Estimated by a model fitted to DFT

Pnma Pt2Ge3(100) on I4/mmm MoSi2(101) was studied in ML-estimated r²SCAN+rVV10, where its work of separation (WoS) equals 2.95 J/m2.

tetragonal barium trisulfide (101) with a hexagonal manganese telluride (0001) overlayer was studied in ML-estimated r²SCAN+rVV10, where its work of separation (WoS) equals 0.73 J/m2.

Within ML-estimated r²SCAN+rVV10, tetragonal barium ditelluride (112) with a NaCl-type potassium hydride (110) overlayer is found to have a work of separation (WoS) of 0.75 J/m2.

Within ML-estimated r²SCAN+rVV10, tetragonal CuMnAs (001) with a tetragonal dimolybdenum boride (211) overlayer is found to have a work of separation (WoS) of 3.81 J/m2.